Output of a DFT surrogate for known or invented materials (not calculations)

| Crystal | Space group | Functional | Plasma frequency [eV] |
|---|---|---|---|
| Ca2PdPtZn | R3m | ML-DFT-r2SCAN | 4.83 |
| Sc13Al3Zn3Fe6Au | P4/mmm | ML-DFT-r2SCAN | 3.36 |
| Mg4Ag2Au3 | P-1 | ML-DFT-r2SCAN | 7.10 |
| FeCrP2 | I-42d | ML-DFT-r2SCAN | 2.30 |
| V4Co2As | Fd-3m | ML-DFT-r2SCAN | 1.75 |
| Zr8AsP3Te3 | P-3m1 | ML-r2SCAN+rVV10 | 2.47 |
| Ni2Mg2Zn | C2/m | ML-DFT-r2SCAN | 5.47 |
| MnPdAu | Cm | ML-DFT-r2SCAN | 4.53 |